Estimates from a network trained on simulations (not calculations)

With ML-r2SCAN, we obtain for CsAu3In6 in P-3m1, no. 164 a shear modulus of 12.1 GPa.
With ML-RPBE, we obtain for a ScAg(110) slab in Cmcm, no. 63 an adsorption energy of N by RPBE of -2.01 eV.
With ML-r2SCAN, we obtain for amorphous Si50La30Zr11B9 oxynitride with 20% N (remark: a learned potential made the glass) a static dielectric constant of 13.1.
With ML-r2SCAN+D4, we obtain for a Sb2TeS2(20-1) slab in C2/m, no. 12 an ionization energy of 5.22 eV.
Calculations on a-Ti0.54Si0.27Hf0.19O2 with ML-r2SCAN (remark: a learned potential made the glass) yield a static dielectric constant of 15.7.
Calculations on a-Ta0.75Zr0.18Nb0.07O2.41 with ML-r2SCAN+rVV10 (remark: a learned potential made the glass) yield a Young's modulus of 96 GPa.
Calculations on CaCoO3 in P63/mmc with ML-r2SCAN+U yield a hole mass of 2.42 m_e.
With ML-r2SCAN, we obtain for Sc7ZrO4 in R3m, no. 160 a predicted band gap of 0.00 eV.